compound; space group; theory; result
trigonal Ti2ZrO5; P-3m1; ML-r2SCAN+U; elastic modulus c44 36.3 GPa
monoclinic Gd2S4O15; P21/c; ML-DFT (r2SCAN); maximum phonon wavenumber 1374 cm^-1